Surrogate-model predictions for materials that may not exist (not calculations).

With ML-DFT (r2SCAN), we obtain for Nb₁₅O₆₄Sr₂₄Te [R3m] a predicted gap slope with log volume of 0.6 eV.
Calculations on Mn₄O₁₃SiSr₃ [P-1] with ML-r²SCAN+U yield a predicted gap slope with log volume of -2.8 eV.
With ML-r²SCAN+U, we obtain for CrGe₂MgO₆ [C2/c] a predicted gap slope with log volume of 1.1 eV.
Calculations on CrGe₂Sc₆Se₁₄ [P1] with ML-DFT (r2SCAN) yield a predicted gap slope with log volume of 1.3 eV.
With ML-DFT (r2SCAN), we obtain for Bi₂Ir₂ScV [Pmn2₁] a predicted gap slope with log volume of -1.1 eV.
With ML-DFT (r2SCAN), we obtain for BiCu₂HfMo₄O₁₆ [C2/c] a predicted gap slope with log volume of 0.6 eV.
With ML-r²SCAN+U, we obtain for Cr₁₂Cs₅Ni₈O₄₈Tl₃ [P1] a predicted gap slope with log volume of 2.1 eV.
Calculations on C₁₅H₁₁Br₂CuN₂O [P-1] with ML-r²SCAN+rVV10 yield a predicted gap slope with log volume of 0.3 eV.
With ML-DFT (r2SCAN), we obtain for Al₃NbO₆ [C2/m] a predicted gap slope with log volume of -0.5 eV.
With ML-r²SCAN+rVV10, we obtain for C₃HO₆Sm [Pnma] (remark: 4f levels left out) a predicted gap slope with log volume of 1.1 eV.
Calculations on ZrSn2Se6 [P3m1] with ML-r²SCAN+rVV10 yield a predicted gap slope with log volume of 2.5 eV.
Calculations on MgMn₂O₆W [P2₁/c] with ML-r²SCAN+U yield a predicted gap slope with log volume of 2.7 eV.
Calculations on CsNbNd₂O₆ [C2/m] with ML-DFT (r2SCAN) (remark: 4f levels left out) yield a predicted gap slope with log volume of -0.9 eV.
With ML-DFT (r2SCAN), we obtain for CLa₂O₂S₂ [P6₃/mmc] a predicted gap slope with log volume of -0.1 eV.
With ML-r²SCAN+U, we obtain for K₂NbO₇Rb₂V [P-1] a predicted gap slope with log volume of -0.4 eV.
With ML-DFT (r2SCAN), we obtain for BiCoLa₂O₆ [P2₁/c] a predicted gap slope with log volume of 0.6 eV.
Calculations on F₅Y [Pnma] with ML-r²SCAN+U+rVV10 yield a predicted gap slope with log volume of 0.2 eV.
With ML-r²SCAN+rVV10, we obtain for H₁₀Li₁₄P₂Se [P-1] a predicted gap slope with log volume of 0.8 eV.
With ML-DFT (r2SCAN), we obtain for nitrate of potash [Pmmn] a predicted gap slope with log volume of 0.2 eV.
With ML-DFT (r2SCAN), we obtain for B₆CaGe₃La₂O₁₉ [P-1] a predicted gap slope with log volume of -6.8 eV.
With ML-DFT (r2SCAN), we obtain for Ga₄In₂MgO₄Se₅ [P4nc] a predicted gap slope with log volume of -1.0 eV.
Calculations on BrO₆P₂Pm [Pc] with ML-r²SCAN+rVV10 (remark: 4f levels left out) yield a predicted gap slope with log volume of -1.8 eV.
With ML-r²SCAN+U, we obtain for yttrium orthoscandate [R-3c] a predicted gap slope with log volume of -1.4 eV.
Calculations on Ba₂Na₂Se₂Te [C2/m] with ML-r²SCAN+rVV10 yield a predicted gap slope with log volume of 0.7 eV.
With ML-r²SCAN+U, we obtain for I₃O₆Y [C2] a predicted gap slope with log volume of 1.4 eV.
With ML-r²SCAN+rVV10, we obtain for CdC₄N₂H₄Au₂ [Cm] a predicted gap slope with log volume of 5.8 eV.
With ML-DFT (r2SCAN), we obtain for Cs3NiHP2O8 [P-1] a predicted gap slope with log volume of -0.9 eV.
With ML-r²SCAN+rVV10, we obtain for N₂O₁₄Pb₂Pt₃S₂ [Cmc2₁] a predicted gap slope with log volume of 0.6 eV.
With ML-DFT (r2SCAN), we obtain for Ag₄F₂₄ScSr₄Y₃ [P4₂nm] a predicted gap slope with log volume of 1.3 eV.
Calculations on CuIr₂O₁₄S₂Sm₂ [P-1] with ML-DFT (r2SCAN) (remark: 4f levels left out) yield a predicted gap slope with log volume of -0.7 eV.
Calculations on Na₄O₇P₂ [P-1] with ML-DFT (r2SCAN) yield a predicted gap slope with log volume of -4.4 eV.
With ML-DFT (r2SCAN), we obtain for Cd₂Ge₂K₂O₇ [P-31m] a predicted gap slope with log volume of -4.2 eV.